| Crystal | Symmetry | Case | Theory | Remark | Result |
|---|---|---|---|---|---|
| BaAg2BSe4 | I-42m | Ba and Ag on each other's sites, charge: 0 | ML-r²SCAN | - | energy to exchange two nearby atoms 1.75 eV |
| Ni | Fm-3m | dilute Sc solute | ML-r²SCAN | - | heat of solution from its element -0.78 eV |
| orthorhombic ZnSiN2 (010)/orthorhombic Sb2S3 (100) heterojunction | - | - | ML-r2SCAN+rVV10 with HSE06 band edges | - | valence offset (film less substrate) -1.05 eV |
| MgSb2O4 | P42/mbc, no. 135 | Te_Sb | ML-HSE | further charges may be stable | transition level above valence band (0/-1) 2.84 eV |
| FeIr4Ag2Sn | P4/mmm | - | ML-HSE | - | estimated band gap 0.00 eV |
| fcc Pt (111)/cubic TiPtSn (100) contact | - | - | ML-r2SCAN+rVV10 with HSE06 band edges | this method failed a lab check | electron barrier 0.84 eV |
| amorphous Mg2Sc2O5 on Ge | - | - | ML-r2SCAN with hybrid band edges | a learned potential made the glass; this method failed a lab check | electron barrier 2.69 eV |
| Si0.4375Ge0.53125Sn0.03125–Si heterointerface, (001) orientation, at the in-plane lattice constant of Si0.25Ge0.75 | - | - | ML-HSE06+SOC | this method failed a lab check | hole barrier from the first layer into the second 0.29 eV |